Estimates for ideal, clean interfaces

## Ag(110) on a SnSe(100) (Pnma) substrate
surrogate r²SCAN+rVV10 results
remark: this method failed a lab check: work of separation
separation work: 0.95 J m⁻²

## NiS(11-20) on an YRh$_{2}$(111) substrate
surrogate r²SCAN+rVV10 results
separation work: 3.32 J m⁻²

## P-3m1 SiTe2(0001) on F-43m GaP(100)
surrogate r²SCAN+rVV10 results
remark: this method failed a lab check: work of separation
separation work: 0.34 J m⁻²

## Al$_{3}$Sc(111) in contact with Si-terminated W$_{5}$Si$_{3}$(110) (W5Si3 structure)
surrogate r²SCAN+rVV10 results
remark: this method has passed no lab check, and failed one on pairs that react
ideal work of separation (W$_{sep}$): 2.39 J m⁻²